Surrogate-model predictions

Formula	Method	Remark	Result
Im-3m K(111) on P6/mmm YGa2(0001)	estimated r2SCAN+rVV10	-	work of separation per unit area 1.34 J/m²
orthorhombic Ir$_2$Si(001) grown on body-centered tetragonal In(001)	estimated r2SCAN+rVV10	-	work of separation per unit area 2.58 J/m²
FeB-type ZrGe(010) grown on orthorhombic W$_2$C(010)	estimated r2SCAN+rVV10	-	work of separation per unit area 4.2 J/m²
Fm-3m ZrC(100) on Fddd TiSi2(010)	estimated r2SCAN+rVV10	-	work of separation per unit area 2.26 J/m²
tetragonal Ti$_2$N(111) grown on tetragonal HfSiS(001)	estimated r2SCAN+rVV10	-	work of separation per unit area 2.16 J/m²
hexagonal TaB$_2$(10-11) grown on hexagonal V$_2$AlC(0001)	estimated r2SCAN+rVV10	-	work of separation per unit area 4.69 J/m²
Fm-3m VH2(110) on R-3m Sr3P2O8(01-12)	estimated r2SCAN+rVV10	this method failed a lab check: work of separation	work of separation per unit area 1.21 J/m²
P21/m Nb2Se3(10-1) on I4/mmm Nd2O2Te(103)	estimated r2SCAN+rVV10	this method failed a lab check: work of separation	work of separation per unit area 0.65 J/m²
orthorhombic Ru$_5$Si$_3$(010) grown on L12 NbRh$_3$(100)	estimated r2SCAN+rVV10	-	work of separation per unit area 4.83 J/m²
hexagonal VP(10-10) grown on hexagonal AuSn(0001)	estimated r2SCAN+rVV10	-	work of separation per unit area 1.87 J/m²
R-3m LiPb(11-20) on I4/mmm Pt2Si(100)	estimated r2SCAN+rVV10	-	work of separation per unit area 1.9 J/m²
RuAl(110) on Ta-ended Ta2AlC(0001) (211 MAX structure)	estimated r2SCAN+rVV10	this method has passed no lab check, and failed one on pairs that react	interface separation energy 5.25 J/m²
film of TiAl(101) on Ta$_2$O$_5$(111)	estimated r2SCAN+rVV10	this method failed a lab check: a work of adhesion's change between two substrates	interface separation energy 1.82 J/m²
1T-PdTe$_2$(0001) grown on cubic Rb$_2$TeCl$_6$(111)	estimated r2SCAN+rVV10	this method failed a lab check: work of separation	work of separation per unit area 0.23 J/m²
2H-AgAlO$_2$(10-10) grown on hexagonal WS$_2$(0001)	estimated r2SCAN+rVV10	-	work of separation per unit area 0.37 J/m²
antifluorite Na$_2$Te(111) grown on tetragonal Cu$_2$ZnSiTe$_4$(110)	estimated r2SCAN+rVV10	-	work of separation per unit area 0.43 J/m²
cubic LaMg$_2$(110) grown on SiC(110) (F-43m)	estimated r2SCAN+rVV10	this method failed a lab check: work of separation	work of separation per unit area 3.02 J/m²
orthorhombic CaTiO$_3$(010) grown on monoclinic La$_2$Si$_2$O$_7$(011)	estimated r2SCAN+rVV10	-	work of separation per unit area 1.26 J/m²
Ir(001) on TiAl-ended Ti3AlC(001) (antiperovskite structure)	estimated r2SCAN+rVV10	this method has passed no lab check, and failed one on pairs that react	interface separation energy 5.52 J/m²
orthorhombic PtGe$_2$(110) grown on tetragonal TlInTe$_2$(100)	estimated r2SCAN+rVV10	this method failed a lab check: work of separation	work of separation per unit area 0.57 J/m²
cubic Rb$_2$S(110) grown on cubic GaP(110)	estimated r2SCAN+rVV10	-	work of separation per unit area 0.71 J/m²
orthorhombic BiTi$_8$O$_7$(010) grown on fcc Pd(100)	estimated r2SCAN+rVV10	-	work of separation per unit area 3.29 J/m²
film of Bi(0001) on ScN(001)	estimated r2SCAN+rVV10	this method failed its lab check	interface separation energy 0.49 J/m²
rock-salt NdS(100) grown on cubic LaS(100)	estimated r2SCAN+rVV10	-	work of separation per unit area 1.64 J/m²